{"formula": "(01-11)-oriented AgV2Se4 surface", "sg": "#156", "xc": "ML-r2SCAN", "adsorption energy of S by r2SCAN [eV]": -0.25}
{"formula": "Ibam Ba2ZnBi2(010) on C2/c GdNbO4(110)", "xc": "ML-r²SCAN+rVV10 with HSE06 band edges", "remark": "4f levels left out", "valence offset (film less substrate) [eV]": 4.41}
{"formula": "Ag(100) on Sr2B2O5(001)", "xc": "ML-r²SCAN+rVV10", "remark": "this method failed a lab check", "work of separation [J/m²]": 0.67}
{"formula": "(10-11)-oriented K3Pd8Al surface", "sg": "#156", "xc": "ML-r2SCAN", "surface energy [J/m²]": 0.80}
{"formula": "Th3Ga7Ni9Sn3B6", "sg": "#191", "xc": "ML-r2SCAN", "shear modulus [GPa]": 73}
{"formula": "Fm-3m K2Pt(110) on R-3 In6WO12(0001)", "xc": "ML-r²SCAN+rVV10 with HSE06 band edges", "valence offset (film less substrate) [eV]": 2.43}
{"formula": "Zn3BeTe4", "sg": "#121", "case": "300 K", "xc": "ML-r²SCAN+rVV10", "isotopically pure lattice thermal conductivity [W/(m K)]": 16.4}
{"formula": "melt-quenched amorphous Ge5P8Se48S39", "xc": "ML-r²SCAN with HSE06's shift", "remark": "a learned potential made the glass; this method failed a lab check", "estimated Tauc gap [eV]": 1.84}